ML-DFT (r2SCAN) gives monoclinic GaAl2Br3O12 (C2, No. 5) an electron polaron binding of 284 meV.

ML-DFT (r2SCAN) predicts that tetragonal Pt3RhSi2 (P-4m2, No. 115) has a density of 14 g/cm³.

ML-DFT (r2SCAN) gives Mg2Ga3Sn2Ge2PdPt7 (R3m) a predicted band gap with spin-orbit coupling of 0.0 eV.

ML-DFT (r2SCAN) gives trigonal Cu3PdZr2Ge2 (P3m1, No. 156) a cohesive energy of 4.9 eV/atom.

ML-r2SCAN + SOC gives monoclinic Cd3SiTe2F6 (C2/m, No. 12) a valence spin splitting of 0.0 meV.

ML-r2SCAN+rVV10 predicts that triclinic AgYRaSe2S (P1, No. 1) (absolute temperature 300 K) has a lattice thermal conductivity in 100 nm grains of 0.9 W/(m K).

ML-r2SCAN+rVV10 predicts that monoclinic Al2Ca12Sb3P7 (C2/c, No. 15) (absolute temperature 300 K) has a frequency below which heat is carried (50%) of 44 cm-1.

ML-r2SCAN+rVV10 predicts that triclinic H3OAlF4 (P-1, No. 2) has a predicted least direct gap of 8.1 eV.